Estimates from a network trained on simulations for possibly hypothetical materials

ML-r2SCAN+rVV10 with HSE06 band edges run on BaZrO₃(100) [Pm3̄m] on top of CuInTe₂(001) [I4̄2d] finished: E_v(BaZrO₃) - E_v(CuInTe₂) = -1.4 eV
ML-HSE06 with spin–orbit coupling run on In₀.₃₁₂₅Ga₀.₆₈₇₅As₀.₇₅Sb₀.₂₅/In₀.₄₃₇₅Al₀.₄₃₇₅Ga₀.₁₂₅Sb interface, coherently strained to (001)-oriented In₀.₂₅Al₀.₇₅Sb (remark: this method failed a lab check) finished: E_c(In₀.₄₃₇₅Al₀.₄₃₇₅Ga₀.₁₂₅Sb) - E_c(In₀.₃₁₂₅Ga₀.₆₈₇₅As₀.₇₅Sb₀.₂₅) = 1.1 eV
ML-r2SCAN and r2SCAN+rVV10 run on BaCaTeS (space group R3m) finished: static relative permittivity = 12
ML-r²SCAN run on (101̄1) BaCu₂PtS₄ surface (space group P3₁21, No. 152), from the bulk band edges finished: ionization energy = 4.4 eV